Machine-learning estimates, not calculations

formula; functional; remark; result
L10 MnPt(001)/cubic Cu3Au(110) interface; ML-predicted r²SCAN+rVV10; -; work per unit area to separate the interface into two free surfaces 3.12 J/m2
cubic Nb3Sn(100)/rhombohedral Sb(0001) interface; ML-predicted r²SCAN+rVV10; -; work per unit area to separate the interface into two free surfaces 2.1 J/m2
cubic SnF3(110)/hexagonal WSe2(0001) interface; ML-predicted r²SCAN+rVV10; -; work per unit area to separate the interface into two free surfaces 0.17 J/m2
Pt3Sn(111) on top of B-terminated TiB2(0001); ML-predicted r²SCAN+rVV10; this method has passed no lab check, and failed one on pairs that react; reversible work per unit area to separate the interface into two free surfaces 3.39 J/m2
rhombohedral RbTbS2(10-14)/tetragonal SnO2(100) interface; ML-predicted r²SCAN+rVV10; -; work per unit area to separate the interface into two free surfaces 0.61 J/m2
hexagonal YCu5(10-10)/cubic AuZn(110) interface; ML-predicted r²SCAN+rVV10; -; work per unit area to separate the interface into two free surfaces 2.78 J/m2
antifluorite Ir2P(110)/orthorhombic Bi2SiO5(100) interface; ML-predicted r²SCAN+rVV10; this method failed a lab check: work of separation; work per unit area to separate the interface into two free surfaces 1.67 J/m2
RuAl(110) on top of MoSi2(110); ML-predicted r²SCAN+rVV10; this method has passed no lab check, and failed one on pairs that react; reversible work per unit area to separate the interface into two free surfaces 4.51 J/m2
monoclinic Ta2Se3(10-1)/tetragonal CaO2(001) interface; ML-predicted r²SCAN+rVV10; this method failed a lab check: work of separation; work per unit area to separate the interface into two free surfaces 0.4 J/m2
Pu2C3-type Y2C3(100)/HfO2(010) (Pbca) interface; ML-predicted r²SCAN+rVV10; this method failed a lab check: work of separation; work per unit area to separate the interface into two free surfaces 2.06 J/m2
cubic Fe4N(110)/zircon-type HfSiO4(101) interface; ML-predicted r²SCAN+rVV10; this method failed a lab check: work of separation; work per unit area to separate the interface into two free surfaces 2.27 J/m2
trigonal BaSb2O6(10-11)/orthorhombic Ta3N5(001) interface; ML-predicted r²SCAN+rVV10; -; work per unit area to separate the interface into two free surfaces 2.08 J/m2
cubic CaS(100)/orthorhombic SiS2(110) interface; ML-predicted r²SCAN+rVV10; -; work per unit area to separate the interface into two free surfaces 0.21 J/m2
D03 LaMg3(111)/tetragonal W2B(101) interface; ML-predicted r²SCAN+rVV10; -; work per unit area to separate the interface into two free surfaces 3.08 J/m2
monoclinic NbSb2(10-1)/orthorhombic GeSe(100) interface; ML-predicted r²SCAN+rVV10; this method failed a lab check: work of separation; work per unit area to separate the interface into two free surfaces 0.47 J/m2
Fm-3m Pt(111) on P63/mmc Na3Sb(0001); ML-predicted r²SCAN+rVV10; this method failed a lab check: work of separation; work per unit area to separate the interface into two free surfaces 1.6 J/m2
P-4m2 Si3Ge(112) [diamond structure (110)] on Pm-3m SrTiO3(110); ML-predicted r²SCAN+rVV10; -; work per unit area to separate the interface into two free surfaces 1.85 J/m2
rhombohedral Sr2NI(0001)/rhombohedral RbSmSe2(10-14) interface; ML-predicted r²SCAN+rVV10; -; work per unit area to separate the interface into two free surfaces 0.2 J/m2
Fm-3m TiN(100) on Pm-3m YB6(110); ML-predicted r²SCAN+rVV10; -; work per unit area to separate the interface into two free surfaces 2.29 J/m2
P63/mmc Cd(0001) on P-6m2 WC(10-10); ML-predicted r²SCAN+rVV10; -; work per unit area to separate the interface into two free surfaces 1.39 J/m2
fcc Au(111)/tetragonal Nb4O5(201) interface; ML-predicted r²SCAN+rVV10; -; work per unit area to separate the interface into two free surfaces 1.65 J/m2
hexagonal Pm(0001)/cubic CsH(100) interface; ML-predicted r²SCAN+rVV10; this method failed a lab check: work of separation; work per unit area to separate the interface into two free surfaces 0.62 J/m2
tetragonal Hf3Te2(001)/monoclinic TaSb2(10-1) interface; ML-predicted r²SCAN+rVV10; -; work per unit area to separate the interface into two free surfaces 0.4 J/m2
tetragonal TiAlN2(110) [rock salt (100)]/orthorhombic RuSb2(101) interface; ML-predicted r²SCAN+rVV10; this method failed a lab check: work of separation; work per unit area to separate the interface into two free surfaces 1.5 J/m2
P4/nmm PbClF(001) on R-3m Cs2O(10-14); ML-predicted r²SCAN+rVV10; -; work per unit area to separate the interface into two free surfaces 0.37 J/m2
tetragonal CrO2(110)/hexagonal ZrB2(10-11) interface; ML-predicted r²SCAN+rVV10; -; work per unit area to separate the interface into two free surfaces 3.05 J/m2
R32 Ni3S2(10-11) on P6/mmm YCo5(11-21); ML-predicted r²SCAN+rVV10; -; work per unit area to separate the interface into two free surfaces 2.72 J/m2
orthorhombic Ru5Si3(110)/cubic ScAl3(110) interface; ML-predicted r²SCAN+rVV10; -; work per unit area to separate the interface into two free surfaces 4.41 J/m2
cubic YbHg(110)/rhombohedral Ba2PCl(01-12) interface; ML-predicted r²SCAN+rVV10; this method failed a lab check: work of separation; work per unit area to separate the interface into two free surfaces 0.9 J/m2
rhombohedral NaTmS2(10-14)/orthorhombic KNbO3(100) interface; ML-predicted r²SCAN+rVV10; -; work per unit area to separate the interface into two free surfaces 0.47 J/m2
R-3m As(0001) on R-3m RbLuS2(0001); ML-predicted r²SCAN+rVV10; this method failed a lab check: work of separation; work per unit area to separate the interface into two free surfaces 0.29 J/m2
cubic ZrB12(110)/β-W(100) interface; ML-predicted r²SCAN+rVV10; -; work per unit area to separate the interface into two free surfaces 5.22 J/m2